Surrogate-model predictions for possibly hypothetical materials (not simulated directly):

compound	theory	remark	static relative permittivity εr
Bi22Si9.2Pb8.8O60.1 glass	ML-DFT-r2SCAN	a learned potential made the glass	19.9
amorphous Si78C22 oxide	ML-DFT-r2SCAN	a learned potential made the glass	3.70